Estimates only: a machine-learned model predicted what each named method would give, and no value below is a calculation or measurement. Some random noise has been added.

For a system consisting of S at a site normally held by Si at the interface of Sc on Si(001) (remark: an idealized interface), the ML-r2SCAN best-site segregation energy is -3.23 eV.
According to ML-HSE06, the binding energy (drop in energy from two distant neutral defects to one neutral pair) for the 1NN complex of a single Al atom replacing Si with one Na atom in place of a host Si atom in SiGe equals 0.9 eV.
ML-HSE06 | Sn substituting for Si and Ru at an interstitial site in adjacent positions in the SiGe (F-43m) lattice | binding energy (energy released when two neutral defects form a neutral pair) | about 0.1 eV
Here the separation energy per unit area (after relaxation, impurity kept on the side that minimizes the energy) for the In(101)/ZrSi2(001) (C49 structure) interface with H at a dose of 1.0e15 cm^-2 (remark: not checked against measurements) is given by ML-r2SCAN as 0.5 J/m2.
For reference, the ML-r2SCAN+rVV10 work of separation for a film of AgMg(110) on CuAl2-type W2B(101) with an amount of F equivalent to 0.44 ML at the interface (remark: this method has passed no lab check, and failed one on pairs that react) is about 1.4 J/m2.
[ML-r2SCAN+rVV10] The relaxed interfacial work of separation for the Co(0001)/LiF(001) (rock salt structure) interface after the addition of 4.8e14 S atoms per square centimetre (remark: this method failed a lab check: a work of adhesion's change between two substrates) is 0.2 J/m2.
If ML-r2SCAN+rVV10 is used for Ir(111) in contact with Nb2O5(110) (B-type pentoxide structure) across an interface containing Mg at an areal density of 2.7 nm^-2 (remark: this method failed a lab check: a work of adhesion's change between two substrates), the resulting relaxed interfacial work of separation is about 2.10 J/m².
What does ML-HSE06 give for the pair binding strength (energy by which the neutral pair lies below its separate neutral constituents) of Bi at a site normally held by Sb directly beside S at a site normally held by Sb in zinc-blende GaSb? 0.34 eV.
When a film of AgMg(110) on rhombohedral MoB2-type MoB2(10-14) with C impurities at 4.3e14 cm⁻² at the interface (remark: not checked against measurements) is treated with ML-r2SCAN, the relaxed separation work (lower of the values for leaving the impurity on the film or on the substrate) is 1.8 J/m2.
The segregation energy obtained with ML-r2SCAN for substitutional Mg on the Ge site sitting between the Cr film and the Ge(001) surface (remark: an idealized interface) is about -2.2 eV.
The ML-HSE06 data give the total cluster binding energy for a single Mg2AlV defect in Si (Fd-3m) (remark: all defects neutral) as 4.95 eV.
The short answer is that the ML-HSE06 binding energy (neutral pair relative to its separate neutral parts, positive if bound) for Cu occupying one Mg site and an interstitial H atom in adjacent positions in the rock-salt MgO lattice is about 5.4 eV.
Going by ML-HSE06, the total neutral-cluster binding energy for a cluster of three Se and one In substituted next to a vacancy in germanium should be about 7.0 eV.
Entry for the Al_i defect in the interfacial region of Os/Ge(001) (remark: an idealized interface): ML-r2SCAN interfacial segregation energy (energy at the preferred interface site, taking the semiconductor interior as zero) = -3.2 eV.
In the ML-HSE06 description of the B3ZnV cluster in silicon, the total association energy (energy released when the vacancy and all dopants come together, all species neutral) is 4.23 eV.
For the nearest-neighbour configuration of a single N interstitial and an extra Al atom between lattice sites in zinc-blende ZnS, we find the ML-HSE06 neutral-state binding energy to be 4.83 eV.
Within the ML-HSE06 approximation, the pair binding energy (neutral charge states, negative if unbound) for Fe substituting for Ge paired with O occupying one Ge site at nearest-neighbour distance in germanium takes the value 2.06 eV.
